{"compound": "CaSn2Br6", "space_group": "Pm", "method": "ML-HSE06", "predicted band gap Eg [eV]": 3.08}